compound & space group & method & remark & result \\
\hline
Sc5RhIn4 & P4/mmm & ML-DFT-r2SCAN & - & lowest plasmon energy 12.6 eV \\
Zr5Sc4Pd19W & P4/mmm & ML-DFT-r2SCAN & - & solar energy absorption of an opaque layer 45.1 % \\
BHf$_2$O & R$\bar{3}$m, No. 166 & ML-DFT-r2SCAN & - & interband contribution to ε$_2$ at 1 eV 7.4 \\
Gd2Zr2O7 & Cc & ML-DFT-r2SCAN & - & θ$_{CW}$ -6 K \\
AlGaMn$_4$ & P$\bar{1}$, No. 2 & ML-DFT-r2SCAN & - & visible light transmission (VLT) through a 10 nm film 25.5 % \\
Ca8GeBi3Te4 & R-3m & ML-r2SCAN+rVV10 & - & universal anisotropic index 0.76 \\
In$_2$Ir$_8$Nb$_5$Ti$_5$ & P4/mmm, No. 123 & ML-DFT-r2SCAN & - & Poisson's ratio ν 0.331 \\
TaMoN(001)/CaZrO$_3$(010) Schottky contact, fit 2 & - & ML-r2SCAN+rVV10 with HSE06 band edges & this method failed a lab check & Φ$_{Bp}$ 4.42 eV \\
BiCo3Ca4O12 & Cmm2 & ML-r2SCAN+U & - & saturation magnetic polarisation J$_s$ 0.260 T \\
Bi$_3$CLa$_2$S$_2$ & P$\bar{3}$m1, No. 164 & ML-r2SCAN+rVV10 & - & ρλ along the worst axis 310 ×10⁻¹⁶ Ω m² \\
BaYFe2Cu2Ge3 & I-4m2 & ML-DFT-r2SCAN & - & maximum magnetic moment on an individual atom 2.83 μ_B \\
Al$_2$B$_6$Co$_6$N$_{19}$Ti$_{15}$ & I4/mmm, No. 139 & ML-DFT-r2SCAN & - & interband contribution to ε$_2$ at 3 eV 10.6 \\
ScSrRb2 & P21/m & ML-DFT-r2SCAN & - & interband contribution to ε$_2$ at 0.5 eV 39.8 \\
triclinic Nd3Si2O8F & #2 & ML-DFT-r2SCAN & 4f levels left out & predicted dE_g^dir/d ln V -4.35 eV \\
C$_{12}$H$_{14}$Cl$_2$I$_4$N$_2$Sn & P2$_1$/c, No. 14 & ML-r2SCAN shifted to the HSE06 gap with spin–orbit coupling & - & birefringence (λ = 589 nm) 0.31 \\
SiZn$_3$Zr$_2$ & Pmm2, No. 25 & ML-DFT-r2SCAN & - & ρλ along the worst axis 31.5 ×10⁻¹⁶ Ω m² \\